ML-HSE06 gives Ir substituting for Se in LiMg2NpTe2Se8 (I213, No. 199) (remark: further charges may be stable) a donor level (+/0) above Ev of 0.6 eV.

ML-r2SCAN+rVV10 with HSE06 band edges gives S substituting for N in C10H8N6Se2Zn (Cmce, No. 64) (remark: further charges may be stable) a donor level (+/0) above Ev of 1.6 eV.

ML-HSE06 predicts that Al on Mg's site in MgGa2CN4 (I-42m) (remark: further charges may be stable) has a donor level (+/0) above Ev of 3.8 eV.

ML-r2SCAN+rVV10 with HSE06 band edges predicts that Br vacancy in TaBr2Cl2 (Immm) (remark: further charges may be stable) has a donor level (+/0) above Ev of 1.7 eV.

ML-r2SCAN with HSE06 band edges gives Sb substituting for Ge in Be2GeSiP4 (I-4, No. 82) (remark: further charges may be stable) a donor level (+/0) above Ev of 1.5 eV.

ML-r2SCAN+rVV10 with HSE06 band edges predicts that Sb substituting for Ge in Ag2CdGeTe2Se2 (C2, No. 5) (remark: further charges may be stable) has a donor level (+/0) above Ev of 0.6 eV.

ML-DD-RSH-CAM gives Ni substituting for Na in Na3BP2 (P21/c, No. 14) (remark: further charges may be stable) a donor level (+/0) above Ev of 1.8 eV.

ML-HSE06 predicts that Sn substituting for In in CuInGeSe4 (I-4, No. 82) (remark: further charges may be stable) has a donor level (+/0) above Ev of 1.4 eV.

ML-r2SCAN with HSE06 band edges predicts that Ca substituting for Sr in SrGa2O4 (P21/c, No. 14) (remark: further charges may be stable) has a donor level (+/0) above Ev of 1.0 eV.

ML-r2SCAN with HSE06 band edges gives Si substituting for Ga in BaGaF5 (P212121, No. 19) (remark: further charges may be stable) a donor level (+/0) above Ev of 6.9 eV.

ML-DD-RSH-CAM gives F vacancy in TlCuCl2F (I4/mcm) (remark: further charges may be stable) a donor level (+/0) above Ev of 2.3 eV.

ML-r2SCAN+rVV10 with HSE06 band edges predicts that La substituting for Ca in Ba2CaAl2P4 (C2/m, No. 12) (remark: further charges may be stable) has a donor level (+/0) above Ev of 1.0 eV.

ML-HSE06 predicts that Se substituting for Hf in HfO2 (P21/c, No. 14) (remark: further charges may be stable) has a donor level (+/0) above Ev of 1.0 eV.

ML-HSE06 predicts that a La monovacancy in C9H7LaO4Zn (C2/c, No. 15) (remark: further charges may be stable) has a donor level (+/0) above Ev of 1.2 eV.

ML-r2SCAN+rVV10 with HSE06 band edges predicts that Ba substituting for Cs in Cs6Te2S (I4/mmm, No. 139) (remark: further charges may be stable) has a donor level (+/0) above Ev of 2.5 eV.

ML-r2SCAN+rVV10 with HSE06 band edges gives Sb substituting for Sn in Cu2MgSnTe4 (I-42m, No. 121) (remark: further charges may be stable) a donor level (+/0) above Ev of 0.4 eV.

ML-HSE06 gives a H interstitial in alpha-Bi2Mo3O12 (remark: further charges may be stable) a donor level (+/0) above Ev of 2.9 eV.

ML-r2SCAN with HSE06 band edges gives Al substituting for Mg in SrMg3TiN4 (I41/a, No. 88) (remark: further charges may be stable) a donor level (+/0) above Ev of 3.2 eV.

ML-r2SCAN with HSE06 band edges gives a Mo interstitial in Si (Fd-3m, No. 227) (remark: further charges may be stable) a donor level (+/0) above Ev of 0.4 eV.

ML-HSE06 gives Tm on Cd's site in MgCdSe2 (P3m1) (remark: further charges may be stable; 4f levels left out) a donor level (+/0) above Ev of 2.3 eV.

ML-r2SCAN with HSE06 band edges gives a H interstitial in MgZn2O3 (Imm2, No. 44) (remark: further charges may be stable) a donor level (+/0) above Ev of 3.2 eV.

ML-HSE06 gives Ho substituting for Ca in CaZrSi2O7 (C2, No. 5) (remark: further charges may be stable; 4f levels left out) a donor level (+/0) above Ev of 5.4 eV.

ML-r2SCAN with HSE06 band edges gives Ni substituting for B in CaGa2B2O7 (Cmcm, No. 63) (remark: further charges may be stable) a donor level (+/0) above Ev of 1.5 eV.

ML-r2SCAN with HSE06 band edges predicts that Pt on P's site in Mg3P2 (Ia-3) (remark: further charges may be stable) has a donor level (+/0) above Ev of 1.3 eV.

ML-HSE06 predicts that Mg substituting for Ti in Sr4Ti3O10 (Fmm2, No. 42) (remark: further charges may be stable) has a donor level (+/0) above Ev of 0.5 eV.

ML-HSE06 predicts that F substituting for S in AgCd2GaS4 (I-42m, No. 121) (remark: further charges may be stable) has a donor level (+/0) above Ev of 2.0 eV.

ML-HSE06 predicts that Sb substituting for Sn in Ag2CdSnSe2S2 (Fmm2, No. 42) (remark: further charges may be stable) has a donor level (+/0) above Ev of 0.8 eV.

ML-HSE06 gives Br substituting for S in AgInS2 (I-42d, No. 122) (remark: further charges may be stable) a donor level (+/0) above Ev of 1.5 eV.

ML-HSE06 predicts that F substituting for S in La2SnS5 (Pbam, No. 55) (remark: further charges may be stable) has a donor level (+/0) above Ev of 0.5 eV.

ML-r2SCAN with HSE06 band edges predicts that Cl substituting for O in SrWO4 (P21/c, No. 14) (remark: further charges may be stable) has a donor level (+/0) above Ev of 3.9 eV.

ML-r2SCAN with HSE06 band edges predicts that an Al monovacancy in GaAl3O6 (Pc, No. 7) (remark: further charges may be stable) has a donor level (+/0) above Ev of 1.1 eV.

ML-r2SCAN+rVV10 with HSE06 band edges predicts that Y substituting for Cd in Mg2CdHg2Te5 (I-4m2, No. 119) (remark: further charges may be stable) has a donor level (+/0) above Ev of 1.2 eV.